Estimated by a model fitted to DFT

| Formula | Space group | Case | Method | Remark | Result |
|---|---|---|---|---|---|
| wurtzite AlN | P63mc | interstitial Na beside Ge in place of one Al atom | estimated HSE06 | - | binding energy (positive if they attract) (Ge_Al(+1) + Na_i(+1) → Ge_Al–Na_i(+2)) -0.54 eV |
| InGaZnO4 | P2/m | substitutional Ca on the In sublattice paired with a Zr atom occupying an In site, an ordered alloy | ML-predicted HSE06 | shallow levels aren't counted | ε(+1/0) − E_V 0.16 eV |